Estimated by a model fitted to DFT

baddeleyite-type HfO2, (Nb(Hf) + B(Hf)) complex
functional: ML-estimated DFT-HSE06
binding energy (positive if they attract) (B_Hf(0) + Nb_Hf(+1) → B_Hf–Nb_Hf(+1)): 0.35 eV